A fitted model's guesses for possibly hypothetical materials

Cmcm TlI(010) on Cc Cu2SiS3(010) / ML-r2SCAN+rVV10 with HSE06 band edges / VBO (TlI − Cu2SiS3): -0.28 eV
C7H4EuO5P (Pna21) / ML-r2SCAN+rVV10 / estimated E_g: 0.24 eV
Ti4TaMgO5 (C2, monoclinic) / ML-r2SCAN / formation energy: -2.51 eV per atom
LiPt2S4 (P2/m), Pt vacancy, in the growth that favours it most / ML-r2SCAN with HSE06 band edges (remark: further charges may be stable) / defect formation energy with E_F halfway between the VBM and CBM: 1.43 eV
Ag3Mn (Pm-3m, cubic), (100) surface / ML-r2SCAN / workfunction: 4.17 eV
B16Se15S (Cm, monoclinic) / ML-HSEsol / high-frequency dielectric constant: 6.50
Pd5B2/c-BN(110) Schottky junction / ML-r2SCAN / interface energy: 3.80 J/m^2
Rb8Zn3SnSb6As4 (P4/mmm) / ML-r2SCAN+rVV10 (remark: without LO-TO splitting) / highest-frequency Γ mode without LO–TO splitting: 250 1/cm
glassy ZnO-WO3-SiO2-B2O3 (26.2 mol% WO3, 16.8 mol% SiO2 and 4.7 mol% B2O3, balance ZnO) / ML-r2SCAN with HSE06's shift (remark: a learned potential made the glass; this method failed a lab check) / estimated Tauc-plot optical bandgap: 4.33 eV
Au11Cu54 (P-6, hexagonal) / ML-r2SCAN / estimated E_g: 0.00 eV
Fe4AgF14 (P-1, triclinic) / ML-HSE06 / estimated E_g: 2.76 eV
ZrSi3S8 (P42, tetragonal), temperature: 300 / ML-r2SCAN+rVV10 / direction-averaged phonon thermal conductivity of the isotopically pure crystal at 300 K from the Boltzmann transport equation with r2SCAN: 2.96 W/m-K
MgS/In0.5Ga0.5As0.9375P0.0625 interface grown on InP(001) / ML-HSE06 + SOC (remark: this method failed a lab check) / CBO (In0.5Ga0.5As0.9375P0.0625 − MgS): -1.13 eV
Sr2SnS4 (Ama2), N on S's site, in the growth that favours it most / ML-r2SCAN+rVV10 with HSE06 band edges (remark: further charges may be stable) / defect formation energy with E_F halfway between the VBM and CBM: 3.27 eV
LiYVO4 (Pnma), (100) surface / ML-r2SCAN+U / surface formation energy: 0.88 J/m^2
Rh2Sb on ZnTe(001) / ML-r2SCAN / interface energy: 0.77 J/m^2